Learned estimates of DFT results (not calculations)

Calculations on Zn5Nd in P6/mmm, no. 191 with ML-r²SCAN yield an E_form of -0.35 eV/atom.
With ML-r²SCAN, we obtain for Sr2TiGe2 in I4/mmm, no. 139 an E_form of -0.55 eV/atom.
With ML-r²SCAN, we obtain for GaRh2Sc6 in Immm, no. 71 an E_form of -0.64 eV/atom.
With ML-r2SCAN+rVV10, we obtain for AlBa2LiSi2 in P-4m2, no. 115 an E_form of -0.46 eV/atom.